Properties predicted by machine learning (not first-principles results).

With ML-r2SCAN+rVV10, we obtain for Co2Si (100) on top of BeO (10-10) a shortest nearest-neighbor distance across the interface of 1.9 Å.